Throughout this document, values are a machine-learned model's estimates of what the named functional would produce, not calculations or measurements. Some random noise has been added.

The value we adopt for the surrogate r²SCAN best-site segregation energy of the Pt interstitial at the interface between Gd₃Si₅ (AlB2 type with ordered vacancies) and SiGe(110) (remark: an idealized interface) is -3.0 eV.
What does surrogate HSE give for the binding energy (positive if they attract) (between neutral defects) of the (Cu_Si–Ta_i) defect complex in silicon-I? 2.7 eV.
We consider a P dopant on an In site neighboring a N dopant on an O site in cubic In2O3, for which the surrogate HSE complex binding energy (neutral defects, > 0 is attractive) is 3.1 eV.
Next is Ga on a host lattice site at the interface between Zr₅Ge₃ and Si(111) (remark: an idealized interface), where surrogate r²SCAN puts the interfacial dopant segregation energy at -1.0 eV.
The entry for the complex formed by a substitutional Hf impurity at the Si site and a substitutional Zn impurity at the Ge site in zinc blende Si₀.₅Ge₀.₅ (ordered alloy) records the surrogate HSE association energy (neutral pair from neutral constituents, energy released on pairing) as about 1.0 eV.
Q: What is the surrogate HSE association energy (neutral pair from neutral constituents, > 0 is attractive) for P on O's site next to interstitial Cu in rutile TiO2 (P42/mnm)? A: 1.2 eV.
For the binding energy (isolated defects minus complex) for neutral pair from neutral constituents for the C-Ni pair (C(O)–Ni(i)) in wurtzite BeO, the surrogate HSE value is 6.5 eV.
The work of adhesion (energy per area to part the interface into relaxed surfaces, leaving the impurity where the energy is lower) for the CoAl(110)-on-Mo-terminated Mo₃Si(001) interface carrying H at 4.2 atoms per nm² (remark: not checked against measurements), according to surrogate r²SCAN, is 2.7 J/m².
In the surrogate r²SCAN description of an overlayer of NiAl(110) on NiSi(111) with an amount of Zr equivalent to 1/4 ML at the buried interface (remark: not checked against measurements), the relaxed separation work (lower of the values for leaving the impurity on the film or on the substrate) is about 2.4 J/m².
The segregation energy (dopant energy at the best interface site minus that inside the semiconductor) for the S-on-Si substitution at the junction of a-Y₂O₃ and SiGe(001) (remark: an idealized interface; a learned potential made the glass), according to surrogate r²SCAN, is -1.8 eV.
Modelling the complex formed when the Ta_i defect joins the dopant-decorated vacancy BeV in diamond cubic Si (Fd-3m, #227) with surrogate HSE, one finds that the interstitial trapping energy (energy before capture minus energy after, neutral charge states throughout) is about 3.58 eV.
Method: surrogate HSE; property: binding energy (positive = bound) for neutral pair from neutral constituents; structure: the Cu_Si–W_Si center in Si-I; value: 1.26 eV.
As for the (Mn_i–O_i) defect complex in diamond-cubic germanium, the pair binding energy (neutral defects, positive if bound) with surrogate HSE comes out at about 0.8 eV.
For Hf on Al's site next to S on O's site in theta-Al2O3 (C2/m), the E_bind for neutral defects (positive means attraction) expected from surrogate HSE is -0.9 eV.
Going by surrogate r²SCAN, the film-substrate work of separation (including relaxation, with the impurity remaining on the surface where it is more stable) for the interface between CuAu(101) and WO₂(100) containing 1.2e15 C atoms per square centimetre (remark: not checked against measurements) should be 0.92 J/m².
